None of the values below was calculated or measured; each is a machine-learned estimate of what the named method would yield. Some random noise has been added.

Based on ML-r2SCAN, the interfacial segregation energy (energy at the preferred interface site, taking the semiconductor interior as zero) for the Ga2O3/Ge(001) heterointerface hosting a single Co interstitial (remark: an idealized interface; a learned potential made the glass) is estimated at -1.0 eV.
If you need the film-substrate work of separation (including relaxation, with the impurity remaining on the surface where it is more stable) for Cu(111) on B-terminated MgB2(10-14) with Cl at an areal density of 3.9 nm^-2 where the two meet (remark: this method has passed no lab check, and failed one on pairs that react), ML-r²SCAN+rVV10 gives 1.41 J/m^2.
Using ML-HSE06, we find that the binding energy (positive if they attract) (between neutral defects) for Ag_{Si}–Nᵢ in sinoite (disilicon dinitride oxide) is about 2.7 eV.
ML-r2SCAN predicts the solute segregation energy (energy with the dopant at its preferred interface site less that with it in the semiconductor) for the Zn-on-Si substitution at an interface site in the Al (fcc)/Si(110) stack (remark: an idealized interface) to be about -1.56 eV.
We report the ML-r²SCAN+rVV10 relaxed separation work (lower of the values for leaving the impurity on the film or on the substrate) for Pb(001) on rock salt-structured TaN(110) with B at a coverage of 1.44 ML where the two meet (remark: this method has passed no lab check, and failed one on pairs that react) as 1.4 J/m^2.
At the ML-r2SCAN level, the segregation energy per dopant atom for C at an interstitial site at the interface of Ru on SiGe(001) (remark: an idealized interface) is -2.6 eV.
For the Bi(0001)/B-terminated W2B(001) interface after the addition of H at a dose of 8.9e14 cm^-2 (remark: this method has passed no lab check, and failed one on pairs that react), the work of adhesion (energy per area to part the interface into relaxed surfaces, leaving the impurity where the energy is lower) expected from ML-r²SCAN+rVV10 is 0.86 J/m^2.
ML-HSE06 neutral complex binding energy for a pair of adjacent defects in single-layer MoS2 comprising substitutional Ca on the Mo site and a single Cu adatom: 2.05 eV.
The ML-HSE06 E$_b$ for neutral pair from neutral constituents (positive = bound) for Ti in an interstitial position complexed with a substitutional C dopant (Ti$_{i}$–C$_{Si}$) in diamond cubic Si (Fd$\bar{3}$m, #227) is 0.26 eV.
The ML-r2SCAN value of the separation energy per unit area (after relaxation, impurity kept on the side that minimizes the energy) for the Sb(0001)/C54-structured TiSi2(001) interface after the addition of O at an areal density of 3.6 nm^-2 (remark: not checked against measurements) is about 0.5 J/m^2.
We consider the Cu interstitial trapped by the vacancy-dopant cluster SV in germanium, for which the ML-HSE06 interstitial binding energy (relative to the existing neutral cluster and a distant neutral interstitial, positive if bound) is 3.16 eV.
System: a defect pair of N at the O position and Fe at the Ge position in α-quartz GeO2 (No. 152); functional: ML-HSE06; E_bind for neutral pair from neutral constituents (isolated defects minus complex): 2.1 eV.
The ML-r2SCAN result for the segregation energy (energy change on moving the dopant from inside the semiconductor to its most stable interface site) of one Zr atom in an interstitial position at the plane of contact between Tl and SiGe(001) (remark: an idealized interface) is about -1.59 eV.
